ML-r²SCAN with HSE06 band edges predicts that Ba on Rb's site in RbRa3TaPd6S15 (space group P-6) (remark: further charges may be stable) has an E$_{c}$ − ε(+/0) of 0.22 eV.
ML-r²SCAN+rVV10 with HSE06 band edges predicts that an O-for-Se substitution in TlBa$_{3}$Se$_{4}$Br (space group I4/mcm) (remark: further charges may be stable) has an E$_{c}$ − ε(+/0) of 2.01 eV.
ML-HSE06 gives an Al-for-Mg substitution in melilite-type MgBa$_{2}$Ge$_{2}$O$_{7}$ (remark: further charges may be stable) an E$_{c}$ − ε(+/0) of 0.42 eV.
ML-HSE06 predicts that an Al-for-Mg substitution in magnesium selenide (space group Fm$\bar{3}$m) (remark: further charges may be stable) has an E$_{c}$ − ε(+/0) of 0.11 eV.
ML-HSE06 gives an As antisite on the Cd site in cadmium silicon arsenide (space group I$\bar{4}$2d) (remark: further charges may be stable) an E$_{c}$ − ε(+/0) of 0.50 eV.
ML-HSE06 predicts that a Te antisite on the Cd site in Cd$_{3}$TeSe$_{2}$ (space group Fdd2) (remark: further charges may be stable) has an E$_{c}$ − ε(+/0) of 0.78 eV.
ML-HSE06 predicts that an Al-for-Zn substitution in Zn$_{2}$BaO$_{3}$ (space group Immm) (remark: further charges may be stable) has an E$_{c}$ − ε(+/0) of 0.00 eV.
ML-DD-RSH-CAM predicts that In on Cd's site in MgCdGe2As4 (space group I-4) (remark: further charges may be stable) has an E$_{c}$ − ε(+/0) of 0.00 eV.
ML-HSE06 gives a Mn-for-Cu substitution in Cu$_{3}$Ag$_{3}$P$_{2}$S$_{8}$ (space group P1) (remark: further charges may be stable) an E$_{c}$ − ε(+/0) of 0.52 eV.
ML-r²SCAN+rVV10 with HSE06 band edges gives Si on Ga's site in CdGaSbSe (space group R3m) (remark: further charges may be stable) an E$_{c}$ − ε(+/0) of 0.01 eV.
ML-HSE06 gives a H interstitial in Cd$_{4}$OS$_{3}$ (space group Pmn2$_{1}$) (remark: further charges may be stable) an E$_{c}$ − ε(+/0) of 0.00 eV.
ML-r²SCAN with HSE06 band edges gives Si on V's site in Sr2V2O7 (space group C2/m) (remark: further charges may be stable) an E$_{c}$ − ε(+/0) of 3.96 eV.
ML-DD-RSH-CAM predicts that a Mg-for-Cu substitution in Cu$_{2}$YLaSe$_{2}$S$_{2}$ (space group Immm) (remark: further charges may be stable) has an E$_{c}$ − ε(+/0) of 0.07 eV.
ML-r²SCAN with HSE06 band edges gives interstitial Al in Ba3Al2P4 (space group C2/c) (remark: further charges may be stable) an E$_{c}$ − ε(+/0) of 0.26 eV.
ML-r²SCAN with HSE06 band edges predicts that a Ti-for-Y substitution in yttrium molybdate (space group Pba2) (remark: further charges may be stable) has an E$_{c}$ − ε(+/0) of 1.56 eV.
ML-HSE06 gives interstitial Ag in AgAlSe2 (space group I-42d) (remark: further charges may be stable) an E$_{c}$ − ε(+/0) of 0.01 eV.
ML-r²SCAN+rVV10 with HSE06 band edges predicts that a P-for-S substitution in beryllium sulfide (space group P3$_{2}$21) (remark: further charges may be stable) has an E$_{c}$ − ε(+/0) of 3.59 eV.
ML-r²SCAN+rVV10 with HSE06 band edges gives F on S's site in PdGeS3 (space group C2/m) (remark: further charges may be stable) an E$_{c}$ − ε(+/0) of 0.75 eV.
ML-r²SCAN with HSE06 band edges predicts that a Sm-for-Sr substitution in SrBa$_{4}$O$_{5}$ (space group I4/m) (remark: further charges may be stable; 4f levels left out) has an E$_{c}$ − ε(+/0) of 0.00 eV.
ML-r²SCAN+rVV10 with HSE06 band edges predicts that a Te antisite on the Zn site in Zn$_{2}$SiTe$_{4}$ (space group Pnma) (remark: further charges may be stable) has an E$_{c}$ − ε(+/0) of 1.48 eV.
ML-HSE06 predicts that a S antisite on the Zn site in Be$_{3}$ZnCdS$_{5}$ (space group P1) (remark: further charges may be stable) has an E$_{c}$ − ε(+/0) of 3.15 eV.
ML-r²SCAN with HSE06 band edges gives a native O interstitial in Ba$_{2}$Sb$_{2}$O$_{7}$ (space group Imma) (remark: further charges may be stable) an E$_{c}$ − ε(+/0) of 1.83 eV.
ML-r²SCAN with HSE06 band edges gives Ho on Ca's site in KCaF3 (space group Pnma) (remark: further charges may be stable; 4f levels left out) an E$_{c}$ − ε(+/0) of 0.70 eV.
ML-HSE06 predicts that a Cl-for-O substitution in potassium pertechnetate (space group I4$_{1}$/a) (remark: further charges may be stable) has an E$_{c}$ − ε(+/0) of 1.96 eV.